Estimates, from a fitted model

Ge3NiP4's ML-estimated total thermal conductivity is 11.1 W m⁻¹ K⁻¹.